Estimates from a network trained on simulations (not simulated directly):

ML-r2SCAN+rVV10 predicts that Hf2AlS10 [P2_12_12] has an n-type DOS effective mass of 3.0 m0.

ML-DFT-r2SCAN gives Ag2InF5 [Immm] an electron effective mass along the c axis of 0.50 m0.

ML-DFT-r2SCAN gives La2ScRh4Sb3 [P-4m2] a real relative permittivity (n² − k²) at 633 nm of 6.7.

ML-r2SCAN+rVV10 gives the cubic YbHg(100)/orthorhombic calcium zirconate (010) interface an interfacial dipole energy of 0.85 eV.

ML-r2SCAN with spin–orbit coupling predicts that HgTi(AsO4)2 [P-3m1] has a r2SCAN band gap with spin-orbit coupling of 2.59 eV.

ML-r2SCAN+rVV10 predicts that S16H8Br2N2 [Cc] has an atomic volume of 19.7 Å3/atom.

ML-DFT-r2SCAN predicts that Sr2Pd4GaAs3 [P-4m2] has a hydrostatic bulk modulus of 94 GPa.

ML-r2SCAN with HSE06 band edges gives the Vac(Ag) defect in AgHg2AsS4 [P4_2/nmc] (under the most favorable growth conditions for the defect) (remark: further charges may be stable) an E_f(q = +1, EF = E_VBM) of 0.65 eV.

ML-DFT-r2SCAN predicts that Na2CaPbCl6 [R3] has a r2SCAN band gap without spin-orbit coupling of 4.81 eV.

ML-r2SCAN+rVV10 predicts that the tetragonal TaRu(101)/monoclinic niobium triselenide (10-1) interface has a ΔΦ (TaRu relative to NbSe3) of -0.20 eV.

ML-DFT-r2SCAN predicts that Mo8Ge15Sb [P4mm] has a density of states at the Fermi energy of 0.229 per eV per atom.

ML-r2SCAN with spin–orbit coupling predicts that PbAs2Ta2O9 [P2_1/c] has a valence-band spin-splitting energy of 0.00 meV.